crystal; symmetry; method; hole effective mass along c [m0]
K2Li2Lu3ScO8; C2; ML-DFT-r2SCAN; 5
ordered Rb0.25K0.75TlBr2; R-3m; ML-r²SCAN+rVV10; 1.4
CeH2Cl; P-3m1; ML-r²SCAN+rVV10; 21
Zn3US6; R-3c; ML-r²SCAN+rVV10; 1.9
In2CuO4; Pbam; ML-r²SCAN+U; 5
ThCO4; I41/amd; ML-DFT-r2SCAN; 4
CdBeSe2; P-4m2; ML-DFT-r2SCAN; 1.0
Nb4La3SrH5F15; Pnnm; ML-DFT-r2SCAN; 6
MgBaOTe; P3m1; ML-r²SCAN+rVV10; 4
ordered RaSe0.5S0.5; R-3m; ML-r²SCAN+rVV10; 1.3
BeAg2GeSe4; I-4; ML-DFT-r2SCAN; 0.6
CdBr2 (cadmium dibromide); I41/acd; ML-DFT-r2SCAN; 4